We used a machine-learned model to estimate what the named method would give for every value below; these are not calculations or measurements. Some random noise has been added.

Within ML-estimated HSE06, the complex binding energy (neutral pair from neutral constituents, positive means attraction) for the Mn-Pd pair (Mn_Hf–Pd_Hf) in HfSiO4 (I41/amd) comes to about 1.18 eV.
Density functional theory with ML-estimated r2SCAN puts the interface segregation energy (lowest-energy interface site minus semiconductor bulk site) for an interstitial boron atom at the interface of Si(111) with an overlayer of YGa (remark: an idealized interface) at -4.77 eV.
The capture energy (drop in energy on adding one neutral interstitial to the neutral cluster) obtained with ML-estimated HSE06 for the complex formed when the S_i defect joins the vacancy-centred SiV cluster in diamond-cubic Ge is 3.8 eV.
In the ML-estimated HSE06 description of the F–B complex (F_O–B_In) in bixbyite In₂O₃, the binding energy (positive if they attract) (between neutral defects) is 0.8 eV.
Here the relaxed work of separation (cost per unit area of detaching the film, with the impurity on the more favourable face) for the interface between Al3Sc(111) and 4H-structured SiC(11-20) containing a sheet density of 9.3e14 nitrogen atoms per cm² (remark: not checked against measurements) is given by ML-estimated r2SCAN as 2.25 J/m².
The ML-estimated r2SCAN segregation energy (minimum dopant energy over interface sites minus its energy within the semiconductor) for interstitial tungsten at the interface of Si(100) with an overlayer of a-Sc0.9Hf0.1O1.55 (remark: an idealized interface; a learned potential made the glass) is 0.1 eV.
ML-estimated HSE06 predicts the pair binding energy (neutral defects, positive means attraction) for the Taᵢ-Sb_Si associate in zincblende SiGe (F4̄3m, atomically ordered alloy) to be 0.14 eV.
The short answer is that the ML-estimated HSE06 complex binding energy (sum of the two neutral formation energies minus that of the neutral pair) for the first-neighbour pair formed by aluminum substituting for Mo and the Se vacancy in ML MoSe2 is 2.0 eV.
